Output of a DFT surrogate for possibly hypothetical materials.

Calculations on a nickel (001)/tantalum pentoxide (110) stack with ML-r2SCAN+rVV10 (remark: this method failed a lab check) yield a work of separation (WoS) of 1.5 J/m².
With ML-HSE06 + SOC, we obtain for the GaAs$_{0.5625}$Sb$_{0.4375}$–Zn$_{0.5625}$Cd$_{0.4375}$S heterointerface grown on GaSb(001) (remark: this method failed a lab check) a valence band offset E$_{v}$(GaAs$_{0.5625}$Sb$_{0.4375}$) − E$_{v}$(Zn$_{0.5625}$Cd$_{0.4375}$S) of 1.5 eV.
Calculations on Ti$_{3}$Bi$_{2}$Nd$_{2}$O$_{12}$ in I4/mmm with ML-hybrid DFT (HSE06) yield an E$_{f}$ of -2.8 eV per atom.
Calculations on the (0001) surface of VHfSi$_{4}$ in P6$_{2}$22 with ML-BEEF-vdW, on RPBE's structures yield an E$_{ads}$(H) from BEEF-vdW of -0.2 eV.
Calculations on a-Al$_{2}$O$_{3}$ covered by crystalline OsMo, interfacial oxygen 2 nm⁻² with ML-DFT (r2SCAN) (remark: a learned potential made the glass) yield an unrelaxed W$_{ad}$ of 2.1 J/m².
With ML-r2SCAN+rVV10 with HSE06 band edges, we obtain for Ag(111) on LaPO4(010) (monazite structure) a Schottky barrier Φ$_{n}$ of 3.6 eV.
With an ML model of a dielectric-dependent hybrid + SOC, we obtain for the lead metastannate–sodium tantalate heterointerface grown on SrTiO$_{3}$(001) (remark: this method failed a lab check) a valence band offset E$_{v}$(PbSnO$_{3}$) − E$_{v}$(NaTaO$_{3}$) of 0.9 eV.
With ML-DFT (r2SCAN), we obtain for Mg2Pd in Immm an elastic shear modulus of 30 GPa.
With ML-r2SCAN+rVV10, we obtain for CoLa$_{4}$Si in C2/m an E$_{f}$ of -0.3 eV per atom.
With ML-r2SCAN+rVV10, we obtain for bilayer KC2H3O3 (remark: this method failed a lab check) an interlayer separation energy of 0.22 J/m².
With ML-r2SCAN+U and HSE06, we obtain for Mo$_{4}$Co$_{3}$ZrCs$_{4}$O$_{19}$ in P2$_{1}$ an optical dielectric constant of 3.1.
With ML-hybrid DFT (HSE06), we obtain for the (001) surface of AgMgYSrS$_{4}$ in Cm (from the bulk band edges) an E$_{vac}$ − E$_{VBM}$ of 5.2 eV.
Calculations on the Al$_{0.875}$Ga$_{0.125}$As–In$_{0.125}$Al$_{0.3125}$Ga$_{0.5625}$As$_{0.5625}$Sb$_{0.4375}$ heterointerface grown on GaAs(001) with ML-HSE06 + SOC (remark: this method failed a lab check) yield a valence band offset E$_{v}$(Al$_{0.875}$Ga$_{0.125}$As) − E$_{v}$(In$_{0.125}$Al$_{0.3125}$Ga$_{0.5625}$As$_{0.5625}$Sb$_{0.4375}$) of -1.0 eV.
With ML-DFT (r2SCAN), we obtain for Sc12FePd7Au2 in P1 an elastic shear modulus of 33 GPa.
Calculations on N on Se's site in YSc3Se6 in P21/m with ML-hybrid DFT (HSE06) (remark: further charges may be stable) yield an acceptor ionization energy (-1/0) of 0.0 eV.
Calculations on melt-quenched amorphous Ga$_{18}$Ge$_{46}$Se$_{36}$ (at.%) with ML-r2SCAN+rVV10 (remark: a learned potential made the glass) yield a gravimetric density of 5.0 g/cm³.